Compound, Symmetry, Method, Estimated electronic band gap [eV]
triclinic Al3N2O2F11, P-1, ML-r²SCAN+rVV10, 3.08